Surrogate-model predictions

Crystal; Functional; Remark; Work of separation [J/m²]
monoclinic tantalum diarsenide (10-1) on hexagonal titanium(0001); ML-predicted r2SCAN+rVV10; -; 3.92
hcp lutetium(10-10) on tetragonal silver orthosilicate (111); ML-predicted r2SCAN+rVV10; this method failed a lab check: work of separation; 4.31
rhombohedral Ti8C5(01-12) on cubic magnesium selenide (100); ML-predicted r2SCAN+rVV10; this method failed a lab check: work of separation; 1.07
Fm-3m PrH2(110) on I4/mmm Y2BiO2(101); ML-predicted r2SCAN+rVV10; -; 1.18
W(110) on MgSiN2(100) (β-NaFeO2 structure); ML-predicted r2SCAN+rVV10; this method failed its lab check; 2.58
cubic niobium-tin(110) on cubic zinc sulfide (100); ML-predicted r2SCAN+rVV10; this method failed a lab check: work of separation; 2.84
orthorhombic RbO(011) on cubic potassium selenide (111); ML-predicted r2SCAN+rVV10; -; 0.4
P213 PdGa(110) on Fm-3m AgCl(110); ML-predicted r2SCAN+rVV10; this method failed a lab check: work of separation; 1.27
cubic yttrium dihydride (111) on tetragonal titanium trialuminide (101); ML-predicted r2SCAN+rVV10; -; 1.94
hexagonal ruthenium(10-10) on rhombohedral nickel(II) sulfide (11-20); ML-predicted r2SCAN+rVV10; -; 3.23
pyrochlore bismuth iridate (100) on silica(001) [P41212]; ML-predicted r2SCAN+rVV10; this method failed a lab check: work of separation; 2.54
P-62m Pd2Si(11-21) on C2/m Pt3Si(11-1); ML-predicted r2SCAN+rVV10; -; 3.18
tetragonal BaNb4O6(100) on cubic potassium zinc fluoride (100); ML-predicted r2SCAN+rVV10; this method failed a lab check: work of separation; 2.13
Fm-3m Co2FeAl(100) on Im-3m Ta(111); ML-predicted r2SCAN+rVV10; -; 4.75
Al3Sc(111)/strontium orthotitanate (001) interface; ML-predicted r2SCAN+rVV10; this method failed a lab check: a work of adhesion's change between two substrates; 0.99
rhombohedral NaScO2(10-14) on cubic zirconia(111); ML-predicted r2SCAN+rVV10; -; 1.08
Fm-3m HfB12(100) on P6/mmm TaB2(0001); ML-predicted r2SCAN+rVV10; -; 4.99
Sb(0001) on TiO2-ended SrTiO3(001) (cubic perovskite structure); ML-predicted r2SCAN+rVV10; this method failed a lab check: a work of adhesion's change between two substrates; 0.36
tetragonal BST50(100) [perovskite (110)] on γ-AgI(110); ML-predicted r2SCAN+rVV10; -; 0.62
Li(110) on TaC(110) (rock salt structure); ML-predicted r2SCAN+rVV10; this method has passed no lab check, and failed one on pairs that react; 2.88
rhombohedral Ti5Al2C3(0001) on tetragonal Ba2OTe(001); ML-predicted r2SCAN+rVV10; this method failed a lab check: work of separation; 1
rhombohedral sodium nitrate (10-14) on tetragonal silver gallium sulfide (110); ML-predicted r2SCAN+rVV10; -; 0.4
tetragonal SrGa4(112) on orthorhombic chrome carbide (001); ML-predicted r2SCAN+rVV10; -; 2.63
cubic YZn(111) on NaTl-type LiGa(110); ML-predicted r2SCAN+rVV10; -; 1.93
PbFCl-type barium hydride bromide (001) on tetragonal hafnium oxide (001); ML-predicted r2SCAN+rVV10; -; 0.35
rhombohedral nickel carbide (11-23) on titanium disilicide (010) [Cmcm]; ML-predicted r2SCAN+rVV10; -; 4.63
trigonal Ni2In3(01-11) on hexagonal ZrNi3(0001); ML-predicted r2SCAN+rVV10; -; 2.82
I4/mcm Mo5Ge3(100) on I4/mcm Ta2Si(101); ML-predicted r2SCAN+rVV10; -; 3.25
cubic LuMg(111) on trigonal Ti6O(0001); ML-predicted r2SCAN+rVV10; -; 2.99
Fd-3m SrPd2(100) on P63/mmc NiSb(10-11); ML-predicted r2SCAN+rVV10; -; 2.31
fcc palladium(100) on cubic V3Ge(110); ML-predicted r2SCAN+rVV10; -; 5.28
Mg(0001) on Mg-ended KMgF3(001) (cubic perovskite structure); ML-predicted r2SCAN+rVV10; this method failed a lab check: a work of adhesion's change between two substrates; 0.35